Rough figures, taken from calculations and perturbed at random.

In this work, the binding energy (positive if they attract) (N_O(+5) + v_O(+2) → N_O–v_O(+7)) for the (N_O–V_O) defect complex in monoclinic ZrO₂ (remark: the host may rearrange around N_O–v_O(+7); N_O–v_O(+7) may not be converged) at the approximate PBE0 level is about -0.62 eV.
The approximate DFT (r2SCAN) number for the vacancy formation energy of V_Cu-mediated In_Cu diffusion in fcc Cu is about 1.15 eV.
For the binding energy (positive if they attract) (between neutral defects) for the (O_C–Nᵢ) defect complex in 4H-SiC (P6₃mc) (remark: O_C–N_i(0) can rearrange into a lower defect; O_C–N_i can rearrange into a lower defect; N_i can rearrange into a lower defect), the approximate hybrid DFT (HSE06) value is 3.1 eV.
In approximate DFT (r2SCAN), the segregation energy (from the interior of AlN) associated with Cl as an interstitial at the interface of AlN on GaN(0001) (2.85×10¹⁴ per cm²) is about -0.5 eV.
Approximate DFT (r2SCAN) predicts the migration barrier (along [0 1 0]) for migration of the W interstitial in orthorhombic YF₃ (2+ charge state, unpaired electrons: 2) to be 2.2 eV.
For the (Mg_Hf–Liᵢ) defect complex in monoclinic HfO₂ (P2₁/c), the approximate hybrid DFT (HSE06) binding energy (positive if they attract) (between neutral defects) is 4.52 eV.
The solute-vacancy binding energy (positive if they attract) obtained with approximate DFT (r2SCAN) for V_Au-mediated Ni_Au diffusion in fcc Au (remark: 2 of the search's elastic bands or relaxations gave no result, which could hide a lower path) is -0.1 eV.
For the Mn-on-Al or Mn-on-Ga substitutional defect at the interface of Al₀.₅Ga₀.₅As on (001) GaAs (1.56×10¹⁴ cm⁻²), approximate DFT (r2SCAN) gives the segregation energy (from the interior of GaAs) as about -0.02 eV.
For In0.5625Al0.4375As/AlAs0.3125Sb0.6875 on InP(001), the electron barrier from the first layer into the second expected from approximate HSE06 + SOC is about 0.34 eV.
In the case of PtSeS/PdS₂ bilayer, the electron barrier from the lower sheet into the upper from approximate r2SCAN+rVV10 with HSE06 band edges is -0.58 eV.
Here the hole barrier for a TiNi/GaN (10-10) Schottky junction (remark: this method failed its lab check) is given by approximate r2SCAN with HSE06 band edges as 3.07 eV.
Approximate r2SCAN+rVV10 with HSE06 band edges | the CsICl₂ (11-20) (R-3m)/CaAgAs (10-10) (P-62m) heterojunction | conduction offset (film less substrate) | about 0.58 eV
Applied to 1T-TaS₂/single-layer PbI₂ (remark: this method failed a lab check: a barrier's change between two contacts, against spectra), approximate r2SCAN+rVV10 with HSE06 band edges gives the electron barrier as 1.09 eV.
In the approximate DFT (r2SCAN) description of a Σ5(210) grain boundary in Ir with B in hole 1 and Cl for its roomy atom, the segregation energy per defect is about -1.3 eV.
Here the migration barrier (in all three dimensions) for migration of the Zn interstitial in diamond-cubic Ge (neutral charge state) (remark: At the lowest form or the saddle a carrier is only weakly bound, and spreads over much of the supercell) is given by approximate hybrid DFT (HSE06) as about 1.23 eV.
